Output of a DFT surrogate for materials that may not exist (not first-principles results)

- triclinic H2PdKrO2F2 (space group #2): ML-r2SCAN+rVV10 and r2SCAN dimensionless Fröhlich hole–phonon coupling constant 2.53
- cubic Na3SbO3 (space group #198): ML-r²SCAN dimensionless Fröhlich hole–phonon coupling constant 10.0
- triclinic FeTa2ScS2O6 (space group #1): ML-r²SCAN dimensionless Fröhlich hole–phonon coupling constant 2.42
- triclinic Pa4Ca3Sr3O16 (space group #2): ML-r²SCAN dimensionless Fröhlich hole–phonon coupling constant 5.3
- monoclinic Ga7SbSe20 (space group #8): ML-r²SCAN dimensionless Fröhlich hole–phonon coupling constant 2.01
- orthorhombic Bi2YO4I (space group #19): ML-r²SCAN dimensionless Fröhlich hole–phonon coupling constant 2.98
- Ga5P3Te2S (space group Pmm2): ML-r²SCAN dimensionless Fröhlich hole–phonon coupling constant 0.47
- SrGa2SnAs4 (space group I-42m): ML-r²SCAN dimensionless Fröhlich hole–phonon coupling constant 0.38
- hexagonal GaSr3Na3As4 (space group #186): ML-r2SCAN+rVV10 and r2SCAN dimensionless Fröhlich hole–phonon coupling constant 1.09
- monoclinic CrAgSrSe3 (space group #11): ML-r²SCAN dimensionless Fröhlich hole–phonon coupling constant 1.31
- tetragonal Cr9TbK15O36 (space group #81): ML-r²SCAN dimensionless Fröhlich hole–phonon coupling constant 20.4
- Fe3AsO7 (space group C2221): ML-r²SCAN dimensionless Fröhlich hole–phonon coupling constant 2.52